# Surrogate-model predictions for real and hypothetical materials

[ML-r²SCAN+rVV10 with HSE06 band edges] P63/mmc Ho(10-10) deposited on F-43m InAs(110) (remark: this method failed a lab check; 4f levels left out): electron barrier = -0.38 eV
[ML-r²SCAN+rVV10 with HSE06 band edges] Fm-3m PrH2(110) deposited on P4/nmm NdSF(001) (remark: this method failed a lab check; 4f levels left out): electron barrier = -0.41 eV
[ML-r²SCAN+rVV10 with HSE06 band edges] Fm-3m ZrC(100) deposited on P42/mnm GeO2(110) (remark: this method failed a lab check): electron barrier = 0.23 eV
[ML-r²SCAN+rVV10 with HSE06 band edges] Fm-3m Rh(100) deposited on F-43m InSb(110) (remark: this method failed a lab check): electron barrier = -0.24 eV
[ML-r²SCAN+rVV10 with HSE06 band edges] P21/m ZrTe3(001) on I4/mmm La2O2Te(103) (remark: this method failed a lab check): electron barrier = 2.59 eV
[ML-r²SCAN+rVV10 with HSE06 band edges] Imm2 Cu2GeTe3(121) on Fddd Sc2Te3(001) (remark: this method failed a lab check): electron barrier = 0.34 eV
[ML-r²SCAN+rVV10 with HSE06 band edges] Fm-3m Co2MnGa(100) on F-43m GaN(111)A (remark: this method failed a lab check): electron barrier = 1.21 eV
[ML-r²SCAN+rVV10 with HSE06 band edges] P63/mmc Zr2InN(10-10) deposited on I-42d CuGaSe2(110) (remark: this method failed a lab check): electron barrier = 0.35 eV
[ML-r²SCAN+rVV10 with HSE06 band edges] Im-3m Cr(111) deposited on R3m GeTe(11-20), fit 2 (remark: this method failed a lab check): electron barrier = 0.49 eV
[ML-r²SCAN+rVV10 with HSE06 band edges] P4/mmm TaRu(101) deposited on F-43m GaSb(110) (remark: this method failed a lab check): electron barrier = 0.31 eV
[ML-r²SCAN+rVV10 with HSE06 band edges] P63/mmc AuSn(10-11) deposited on R-3 CrI3(0001) (remark: this method failed a lab check): electron barrier = 0.53 eV
[ML-r²SCAN+rVV10 with HSE06 band edges] P-3m1 PtSe2(0001) deposited on P21/c HfO2(111) (remark: this method failed a lab check): electron barrier = 2.81 eV